Compound  Symmetry  System  Functional  Remark  Transition level above valence band (0/-1) [eV]
K2AgSb  Cmcm, orthorhombic  Ge_Sb defect  ML-HSE06  further charges may be stable  1.04
Li2MgSi5O12  P2/c, monoclinic  V_O defect  ML-DD-RSH-CAM  further charges may be stable  8.50
FrSc(SeO4)2  P-3, trigonal  V_Fr defect  ML-DD-RSH-CAM  further charges may be stable  2.81
Ba3GeO5  P4/mmm, tetragonal  Ba_i defect  ML-r2SCAN with HSE06 band edges  further charges may be stable  3.52
PSb3Se6  Cm, monoclinic  N_Se defect  ML-r2SCAN+rVV10 with HSE06 band edges  further charges may be stable  0.02
Cu2HgSnS4  I-42m, tetragonal  Li_Hg defect  ML-HSE06  further charges may be stable  0.03
Zn4GaAl5S12  P1, triclinic  S_Ga defect  ML-HSE06  further charges may be stable  1.23
Si3GeI8  C222, orthorhombic  Al_Si defect  ML-r2SCAN with HSE06 band edges  further charges may be stable  0.72
Ta6FeGe2S18  Pna21, orthorhombic  N_S defect  ML-HSE06  further charges may be stable  0.29
WS2  P63/mmc, hexagonal  Cl_S defect  ML-r2SCAN+rVV10 with HSE06 band edges  further charges may be stable  1.52
CuBSe2  I-42d, tetragonal  N_Se defect  ML-r2SCAN with HSE06 band edges  further charges may be stable  0.05
LaNbO4  C2/c, monoclinic  Cl_O defect  ML-r2SCAN with HSE06 band edges  further charges may be stable  4.34
K2GeF6  P-3m1, trigonal  Al_Ge defect  ML-HSE06  further charges may be stable  2.03
Ho2ScSn5O13  P-1, triclinic  V_O defect  ML-DD-RSH-CAM  further charges may be stable; 4f levels left out  2.34
Cu3GaAl2Se6  C2  Mn on Al's site  ML-r2SCAN with HSE06 band edges  further charges may be stable  0.51
BN  P63mc, hexagonal  Si_N defect  ML-HSE06  further charges may be stable  2.79
Zn4P2O9  P21, monoclinic  Si_P defect  ML-HSE06  further charges may be stable  1.07
ZnAl2O4  Imma, orthorhombic  Mg_Al defect  ML-r2SCAN with HSE06 band edges  further charges may be stable  1.02
RaZr4(PO4)6  R-3, rhombohedral  V_O defect  ML-DD-RSH-CAM  further charges may be stable  7.61
Sr2NF  Fd-3m, cubic  Li_Sr defect  ML-r2SCAN with HSE06 band edges  further charges may be stable  0.79
Sr8Ca7CuO16  Fmmm, orthorhombic  V_O defect  ML-HSE06  further charges may be stable  3.17
BaSnSi3O9  P-6c2, hexagonal  N_O defect  ML-r2SCAN with HSE06 band edges  further charges may be stable  2.70
Y3Au3Sb4  I-43d, cubic  N_Sb defect  ML-r2SCAN with HSE06 band edges  further charges may be stable  0.64
Mg2OSe  I-42d  Li on Mg's site  ML-HSE06  further charges may be stable  0.99
CaMgBe4P4  I-4m2, tetragonal  Ca_Be defect  ML-r2SCAN with HSE06 band edges  further charges may be stable  1.63
SrGaAlS4  P4/nbm, tetragonal  Co_S defect  ML-DD-RSH-CAM  further charges may be stable  3.59
Ba2LaAg5S6  C2/m, monoclinic  Mg_La defect  ML-HSE06  further charges may be stable  0.05
LaSiN2H  Pca21, orthorhombic  V_N defect  ML-HSE06  further charges may be stable  3.20
KLaCu2Sb2S6  P-1  S vacancy  ML-r2SCAN with HSE06 band edges  further charges may be stable  1.68
BaMg5Bi4  P-3m1, trigonal  K_Ba defect  ML-DD-RSH-CAM  further charges may be stable  0.00
YMnS3  Pmn21  Ga on Mn's site  ML-HSE06  further charges may be stable  0.65
ScAlN2  Pmc21, orthorhombic  N_i defect  ML-r2SCAN with HSE06 band edges  further charges may be stable  1.89